Machine-learning estimates, not calculations

the SrAu₂O₄ (110)/Cu₂GeSe₃ (010) interface was studied in surrogate r2SCAN+rVV10, where its work of separation per unit area equals 1.6 J/m².